Values estimated by a neural network for materials that may not exist (not simulated directly).

| Formula | Space group | System | Functional | Remark | Result |
|---|---|---|---|---|---|
| monolayer SnSe on Sc(10-10) | - | - | ML-r²SCAN+rVV10 | - | rigid work of separation 4.34 J/m2 |
| BaSnO₃ | C2/c, #15 | Cl_{O} center, under the most favorable growth conditions for the defect | ML-r²SCAN with HSE06 band edges | further charges may be stable | midgap formation energy 0.93 eV |